Predictions of a model fitted to DFT (not calculations)

| crystal | symmetry | case | functional | remark | result |
|---|---|---|---|---|---|
| Na2AlGaO4 | P1 | - | ML-r2SCAN+rVV10 | - | m$_{e}$* 0.42 m₀ |
| strontium stannate | Pm$\bar{3}$m, no. 221 | $\mathrm{N_{O}}$ center, in the growth environment that most promotes this defect | ML-r2SCAN with HSE06 band edges | further charges may be stable | midgap formation energy 2.94 eV |
| amorphous Ge21As7Si35Te31Se6 | - | - | ML-r2SCAN+D3 | a learned potential made the glass | ΔE$_{form}$ 0.02 eV/atom |
| Be$_{2}$Si$_{2}$AsP$_{3}$ | C2, no. 5 | $\mathrm{N_{i}}$ center | an ML model of the study of a defect (r2SCAN, against HSE06's band edges) | further charges may be stable | mid-gap defect formation energy in the most favourable chemical-potential limit 3.66 eV |
| Ac$_{3}$Te$_{4}$ | I$\bar{4}$3d, no. 220 | - | ML-r2SCAN+rVV10 | - | predicted VBM–CBM gap 0.00 eV |
| CuGaGe$_{2}$P$_{4}$ | I$\bar{4}$2m, no. 121 | - | ML-DD-r2SCANH with spin-orbit coupling | - | predicted VBM–CBM gap 0.75 eV |
| a-Ta$_{0.6}$B$_{0.4}$O$_{2.1}$ deposited on Si | - | - | ML-r2SCAN with hybrid band edges | a learned potential made the glass; this method failed a lab check | conduction-edge offset (barrier for electrons) 0.81 eV |
| Cs4Re2O9 | P21 | - | ML-r2SCAN0 | without LO-TO splitting | ω$_{max}$(Γ) 978 cm-1 |
| Gd$_{2}$ZrO$_{5}$ | Pnma, no. 62 | (210) facet | ML-DFT-r2SCAN | - | valence band maximum below the vacuum level 6.19 eV |
| MnCoRhSi | F$\bar{4}$3m, no. 216 | - | ML-DFT-r2SCAN | - | G-modulus 98 GPa |
| tungsten sulfoselenide | P$\bar{3}$m1, no. 164 | $\mathrm{V_{Se}}$ center, in the growth environment that most promotes this defect | ML-r2SCAN+rVV10 with HSE06 band edges | further charges may be stable | midgap formation energy 1.88 eV |
| PdCoO$_{2}$/4H-SiC(000$\bar{1}$) | - | - | ML-r2SCAN with HSE06 band edges | this method failed a lab check | E$_{c}$ − E$_{F}$ at the interface 1.76 eV |
| Sr$_{4}$Pa$_{2}$Sb$_{3}$F$_{3}$ | P2$_{1}$/m, no. 11 | - | ML-HSEsol | - | predicted VBM–CBM gap 0.05 eV |
| β-AlGaO$_{3}$/β-(Al$_{x}$In$_{1-x}$)$_{2}$O$_{3}$ (x = 0.75) interface, strained to β-Ga$_{2}$O$_{3}$ (010) | - | - | an ML model of a dielectric-dependent hybrid + spin-orbit coupling | this method failed a lab check | conduction band step from β-AlGaO$_{3}$ to β-Al$_{1.5}$In$_{0.5}$O$_{3}$ -0.29 eV |
| Cu2PS4 | I-4 | (310) surface | ML-r2SCAN+rVV10 | - | work function Φ 5.79 eV |
| Ni | Fm-3m | dilute Ir solute | ML-DFT-r2SCAN | - | solution energy relative to the elemental solute 0.13 eV |